# A fitted model's guesses for known or invented materials (not calculations)

We ran ML-r²SCAN+rVV10 on a single In ↔ La site swap in LaIn3O6 (#164) (charge: 0) and found that its ΔE for site exchange of a nearby atom pair is 0.98 eV.

We ran ML-DFT-r2SCAN on Ba5Nb5Pb (#187) and found that its intrinsic resistivity at 300 K is 124 μΩ-cm.

When the (112) surface of MnPt4Pd3 (I4/mmm) is calculated with ML-RPBE, the energy of carbon adsorption with the revised Perdew–Burke–Ernzerhof (RPBE) functional is 1.95 eV.

We ran ML-DFT-r2SCAN on In4Sb51Se45 glass (at.%) (remark: a learned potential made the glass) and found that its static relative permittivity ε_r is 34.2.

We ran ML-r²SCAN+rVV10 on the monoclinic ZrO2(110)/GeS(001) interface (remark: this method failed a lab check) and found that its work of separation per unit area is 0.77 J/m².

When Li8CaCd4 (Cmmm) is calculated with ML-DFT-r2SCAN, the intraband plasma frequency is 5.48 eV.

When Cu2Zn3S4 (#107) is calculated with ML-r²SCAN+rVV10, the hole mass is 0.94 m0.

We ran an ML model of the study of adsorption in HSE06+D4 (starting from r²SCAN's structures) on the Na7CuTa4Sb4O24 (001) surface (#81) and found that its adsorption energy E_ads of NH3 calculated using HSE06 with the D4 dispersion correction is -1.43 eV.

When Th2COTe (I-4m2) is calculated with ML-DFT-HSE06, the predicted bandgap is 1.35 eV.

When Sc3TaSi2Ag12O17 (P21) is calculated with ML-r²SCAN+rVV10, the formation energy from the elements is -1.77 eV per atom.

We ran ML-r²SCAN+rVV10 on the ZrNbSn (110) surface (#139) and found that its work function Φ is 4.16 eV.

We ran ML-r²SCAN+rVV10 with HSE06 band edges on a Gd2Ti2O7(110)/LaBO3(101) junction (remark: 4f levels left out) and found that its hole barrier from the film into the substrate is -0.02 eV.